1. monoclinic FeSr3Ge3 (C2/m, #12): ML-r²SCAN elastic constant (C44) 35.2 GPa